Estimated by a model fitted to DFT

At the ML-predicted HSE06 level, a nearest-neighbor Cd_Zr–F_O pair in monoclinic zirconium oxide (space group No. 14) shows a binding energy E_b for neutral pair from neutral constituents (positive means attraction) of 4.57 eV.
At the surrogate HSE06 level, S on O's site next to interstitial Cr in HfZrO4 (space group Pc) (an ordered alloy) shows a binding energy E_b for S_O[0] + Cr_i[+1] ⇌ (S_O-Cr_i)[+1] (positive means attraction) of 0.46 eV.
At the estimated HSE06 level, a nearest-neighbor Mo_Hf–C_i pair in monoclinic hafnium dioxide shows a binding energy E_b for Mo_Hf[0] + C_i[-2] ⇌ (Mo_Hf-C_i)[-2] (positive means attraction) of 0.8 eV.
At the ML-predicted HSE06 level, Se on As's site next to a vacancy of As in zinc-blende GaAs (space group F-43m) shows a binding energy E_b for Se_As[+1] + V_As[+1] ⇌ (Se_As-V_As)[+2] (positive means attraction) of -0.04 eV.
According to ML-HSE06, Au on Ge's site next to S on Ge's site in diamond-cubic Ge (space group Fd-3m) has a binding energy E_b for E_F = E_v + E_g/2 (positive means attraction) of 1.59 eV.
According to estimated HSE06, a nearest-neighbor In_Al–In_Al pair in sapphire (aluminium oxide) has a binding energy E_b for E_F = E_v + E_g/2 (positive means attraction) of 0.02 eV.
At the surrogate HSE06 level, a nearest-neighbor Be_Si–Cu_Si pair in low quartz (silicon(IV) oxide) shows a binding energy E_b for Be_Si[0] + Cu_Si[-1] ⇌ (Be_Si-Cu_Si)[-1] (positive means attraction) of 1.98 eV.
According to surrogate HSE06, a nearest-neighbor Ca_Si–Ga_N pair in beta-trisilicon tetranitride has a binding energy E_b for Ca_Si[+1] + Ga_N[+3] ⇌ (Ca_Si-Ga_N)[+4] (positive means attraction) of 5.28 eV.